Output of a DFT surrogate for real and hypothetical materials

Calculations on Co on Mg's site in MgW6O12 [R3] with ML-r2SCAN with HSE06 band edges (remark: further charges may be stable) yield a transition level above valence band (+1/0) of 0.70 eV.
Calculations on antisite S on the Sr sublattice in Cs3Sr2US6 [C2/m] with ML-HSE06 hybrid DFT (remark: further charges may be stable) yield a transition level above valence band (+1/0) of 0.69 eV.
With ML-r2SCAN+rVV10 with HSE06 band edges, we obtain for Te-site I in BaTe [Fm-3m] (remark: further charges may be stable) a transition level above valence band (+1/0) of 2.27 eV.
Calculations on Zn-site Ge in ZnMoO4 [I-4] with ML-HSE06 hybrid DFT (remark: further charges may be stable) yield a transition level above valence band (+1/0) of 3.30 eV.
Calculations on Sn-site P in PbSnO4 [I41md] with ML-HSE06 hybrid DFT (remark: further charges may be stable) yield a transition level above valence band (+1/0) of 1.58 eV.
With ML-HSE06 hybrid DFT, we obtain for O-site I in bodieite (Bi2(SO4)(TeO3)2) (remark: further charges may be stable) a transition level above valence band (+1/0) of 2.91 eV.
With ML-DD-RSH-CAM, we obtain for Te vacancy in In2Te3 [Pbcn] (remark: further charges may be stable) a transition level above valence band (+1/0) of 0.54 eV.
With ML-r2SCAN with HSE06 band edges, we obtain for La on Hg's site in ZnHgSi2P4 [I-4] (remark: further charges may be stable) a transition level above valence band (+1/0) of 1.88 eV.
Calculations on a H interstitial in CSe2 [P1] with ML-HSE06 hybrid DFT (remark: further charges may be stable) yield a transition level above valence band (+1/0) of 0.63 eV.
With ML-HSE06 hybrid DFT, we obtain for La-site Sr in NaLaSe2 [R-3m] (remark: further charges may be stable) a transition level above valence band (+1/0) of 0.25 eV.
Calculations on an O-site vacancy in MgCo2O3 [Imm2] with ML-HSE06 hybrid DFT (remark: further charges may be stable) yield a transition level above valence band (+1/0) of 1.17 eV.
With ML-HSE06 hybrid DFT, we obtain for Mg-site As in MgTiO3 [R-3] (remark: further charges may be stable) a transition level above valence band (+1/0) of 4.30 eV.